Neural-network predictions for materials that may not exist (not first-principles results)

| compound | space group | theory | estimated band gap [eV] |
|---|---|---|---|
| tetragonal SnV2Mn2Se10 | P4/mmm, #123 | ML-r2SCAN+rVV10 | 0.00 |